Estimated by a model fitted to DFT

[ML-predicted r²SCAN+rVV10] AlAs (110) [F-43m]/BaCu₂O₂ (100) [I4₁/amd] interface: work of separation (WoS) = 0.7 J/m²
[ML-predicted r²SCAN+rVV10] BaSb₂O₆ (10-12) [P-31m]/InPO₄ (011) [Cmcm] interface: work of separation (WoS) = 1.6 J/m²